Estimates for ideal, clean interfaces

CsCl-type NdZn(100)/hexagonal YCu5(0001) interface by ML-predicted r2SCAN+rVV10 -> work of separation 2.69 J m⁻²
In(101) deposited on AlF3(10−10) by ML-predicted r2SCAN+rVV10 (remark: this method failed a lab check: a work of adhesion's change between two substrates) -> work of separation 0.2 J m⁻²
CsCl-type HoHg(110)/cubic KHgF3(110) interface by ML-predicted r2SCAN+rVV10 (remark: this method failed a lab check: work of separation) -> work of separation 3.91 J m⁻²
tetragonal BaSrTi2O6(110) [perovskite (100)]/orthorhombic AlInN2(100) [wurtzite (11-20)] interface by ML-predicted r2SCAN+rVV10 -> work of separation 2.7 J m⁻²
tetragonal CuGaSe2(101)/cubic SnF3(110) interface by ML-predicted r2SCAN+rVV10 -> work of separation 0.5 J m⁻²
P21/c MoO2(100) on Pm-3m ScAl3(111) by ML-predicted r2SCAN+rVV10 -> work of separation 2.29 J m⁻²
cubic LaH2(110)/AlB2-type ThNi2(10-10) interface by ML-predicted r2SCAN+rVV10 -> work of separation 2.87 J m⁻²
I4/mmm SrO2(001) on Fm-3m LiBr(100) by ML-predicted r2SCAN+rVV10 -> work of separation 0.28 J m⁻²